Estimates, from a fitted model

For each compound: ML-estimated linear thermal expansion coefficient [ppm/°C]; ML-estimated bulk modulus [GPa]
Pd0.61Cu0.39O, 6.0 152
ZrCuSe2, 13.1 59
ZrC0.768Se0.192, 8.1 186
BaNi2AlC2 (P6_3/mmc, hexagonal), 10.9 109
BaV0.1Te1.9F10, 22.5 24.9
Co0.98Ni0.02Al2O4, 8.2 217
NiPtO3, 7.9 203
MgCo2H2O4, 13.8 85
TbTl3O12N6, 23.4 31.1
RbAlH4, 32.3 10.1
H7NbN4, 21.0 25.3
Cu6Ge5, 16.9 107
Zr2C, 6.0 138
RhZrF7, 20.4 21.3
Sc3AsN2, 9.5 143
SrP4Rh2O14, 8.7 73